Surrogate-model predictions

orthorhombic Cs2Se3(010)/rock-salt KI(100) interface; ML-r2SCAN+rVV10; interface separation energy: 0.19 J m-2
α-Ga(001)/rhombohedral Bi2Te2S(0001) interface; ML-r2SCAN+rVV10 (remark: this method failed a lab check: work of separation); interface separation energy: 0.51 J m-2